Values estimated by a neural network for real and hypothetical materials.

NaAlSe2 (space group R-3m)
functional: ML-r²SCAN+rVV10
bulk modulus: 53 GPa

FeCo₃Ni₃MoPt₂Rh₂ (space group C2/c)
functional: ML-r²SCAN
plasma frequency: 3.40 eV

La₃AgSiSe₇ (space group P6₃), Ag-site vacancy (VAg)
functional: ML-HSE06
remark: further charges may be stable
transition level above valence band (0/-1): 0.37 eV

Mn₂TaAl(112) slab (space group P4/mmm)
functional: ML-RPBE
adsorption energy of OOH by RPBE: 2.27 eV

Y₅Ni₂Ge₃ (space group Cmcm)
functional: ML-r²SCAN
resistivity at 300 K: 115 μΩ cm

MgV₂Bi (space group Immm), neutral Bi-site vacancy (v(Bi)), Bi-rich limit
functional: ML-r²SCAN
defect formation energy: 2.37 eV

MnAs(101̄0)/CdTe(110) interface, lattice match 2
functional: ML-r²SCAN+rVV10 with HSE06 band edges
remark: this method failed a lab check
electron barrier: 0.32 eV

Ti₆MoNi₅ (space group Immm)
functional: ML-r²SCAN, quasi-harmonic to first order
mean linear thermal expansion at 300 K by r2SCAN: 9.5 10⁻⁶/K

AgZn₂GaTe₄ (space group I4̄2m), Li atom occupying a Zn lattice site (LiZn), defect formation energy minimized over growth conditions
functional: ML-r²SCAN+rVV10 with HSE06 band edges
remark: further charges may be stable
formation energy with Fermi level in mid gap: -0.11 eV

Ni₂Zn₃Si(111) slab (space group Fd3̄m)
functional: ML-RPBE
adsorption energy of CH3 by RPBE: 0.70 eV

Pr₂Zn₆Ge₃ (space group P6̄2m)
functional: ML-r²SCAN
energy of formation: -0.48 eV per atom

La2ZrS5 (space group Pnma), La vacancy
functional: ML-r²SCAN with HSE06 band edges
remark: further charges may be stable
transition level above valence band (+1/0): 0.54 eV